Note: every value here is a machine-learned estimate of the named method's result; none was calculated or measured. Some random noise has been added.

Property: dopant segregation energy (positive if the dopant prefers the semiconductor interior to every interface site); system: one Pt atom in an interstitial position at the junction of RhSi and Si(110) (remark: an idealized interface); ML-predicted r2SCAN value: about -2.0 eV.
Question: For the interface between In(101) and RuSi(110) (caesium chloride structure) containing 1.09 ML of C (remark: not checked against measurements), what is the work of separation (relaxed separated slabs minus the joined interface, per unit area, with the impurity on its preferred side) in ML-predicted r2SCAN? Answer: 0.9 J/m2.
Note on the vacancy-dopant cluster Ga3V in Ge after capturing the O_i defect (remark: all defects neutral): interstitial trapping energy with ML-predicted HSE06 is 3.20 eV.
The neutral binding energy (referenced to the two isolated neutral defects, positive if pairing is favoured) for a single Ru atom replacing Ga immediately neighbouring C occupying one Sb site in zinc-blende GaSb, according to ML-predicted HSE06, is 0.28 eV.
We report the ML-predicted r2SCAN work of separation for an interface holding 2.17 ML of B between Sb(0001) and MnP-type NiSi(011) (remark: not checked against measurements) as 0.4 J/m².
Modelling the Cl_i defect and F substituting for C side by side in 3C-SiC with ML-predicted HSE06, one finds that the pair binding strength (energy by which the neutral pair lies below its separate neutral constituents) is 5.8 eV.
The ML-predicted r2SCAN+rVV10 value of the relaxed interfacial work of separation for TiC(110) (rock salt structure) covered first with S at 1/4 monolayer coverage and then with W(110) (remark: this method has passed no lab check, and failed one on pairs that react) is about 2.7 J/m².
Note that the ML-predicted HSE06 pair binding energy for the 1NN complex of an extra Ta atom between lattice sites with an interstitial O atom in α-Al2O3 (remark: all defects neutral) is 5.57 eV.
The entry for a complex of one vanadium atom in an interstitial position and interstitial Ni at nearest-neighbour separation in germanium records the ML-predicted HSE06 binding energy (cost of moving the two defects far apart, all species neutral) as about 0.60 eV.
The table lists the ML-predicted r2SCAN interfacial work of separation for the interface between Fe(110) and Co-ended FeSi-type CoSi(111) containing 1.4e15 O atoms per square centimetre (remark: not checked against measurements) as 1.6 J/m2.
Method: ML-predicted r2SCAN+rVV10; property: interfacial work of separation; structure: the interface between Ag(111) and Zr-ended CaZrO3(010) (orthorhombic perovskite structure) containing O at a dose of 5.2e14 cm^-2 (remark: this method failed a lab check: a work of adhesion's change between two substrates); value: 1.64 J/m2.
For reference, the ML-predicted r2SCAN segregation energy (final minus initial energy as the dopant leaves the semiconductor interior for the best interface site) for a single Se atom replacing Si located at the SiGe(001)/Cr3Ge (A15) boundary (remark: an idealized interface) is about -2.4 eV.
If ML-predicted HSE06 is used for the Se_O substitutional defect in the first coordination shell of one Bi atom in place of a host Sn atom in SnO2 (P42/mnm) (remark: all defects neutral), the resulting pair binding energy is 0.05 eV.
ML-predicted r2SCAN+rVV10 relaxed separation work (lower of the values for leaving the impurity on the film or on the substrate) for Ta-ended Ta2AlC(0001) (211 MAX structure) coated with Ag(001), with a sheet density of 3.1e14 H atoms per cm² at the boundary (remark: this method has passed no lab check, and failed one on pairs that react): about 2.76 J/m2.
Question: For La2O3 with one Ni atom in place of a host La atom sitting right next to the W-on-La substitution, what is the pairing energy (isolated neutral defects minus neutral pair, positive if bound) in ML-predicted HSE06? Answer: about 1.04 eV.
Turning to the W(110)/TaN-ended Ta2N(10-11) (ε-Fe2N structure) boundary decorated with Cl at a dose of 9.9e14 cm^-2 (remark: not checked against measurements), the ML-predicted r2SCAN work of adhesion (energy per area to part the interface into relaxed surfaces, leaving the impurity where the energy is lower) amounts to 0.2 J/m2.
[ML-predicted HSE06] The sequential binding energy (energy with which the preformed neutral cluster holds one further neutral interstitial) for an extra Au atom between lattice sites attached to the vacancy-dopant cluster P4V in Ge is 4.2 eV.
The ML-predicted r2SCAN functional places the best-site segregation energy (interface minus semiconductor interior) for In substituting for Ge sitting between the Os film and the Ge(111) surface (remark: an idealized interface) at about -0.8 eV.
